{"formula": "hexagonal MoTe2(0001) covered by monoclinic ScTaO4(110)", "xc": "ML-r²SCAN+rVV10", "remark": "this method failed a lab check", "W_sep [J/m2]": 0.3}
{"formula": "chalcopyrite MgGeP2(100) covered by hexagonal Hf(0001)", "xc": "ML-r²SCAN+rVV10", "remark": "this method failed a lab check", "W_sep [J/m2]": 3.1}
{"formula": "cubic CsF(100) covered by Heusler Co2FeGa(100)", "xc": "ML-r²SCAN+rVV10", "remark": "this method failed a lab check", "W_sep [J/m2]": 0.5}
{"formula": "Fd-3m LaRu2(100) on P-6m2 WC(11-20)", "xc": "ML-r²SCAN+rVV10", "remark": "this method failed a lab check", "W_sep [J/m2]": 4.5}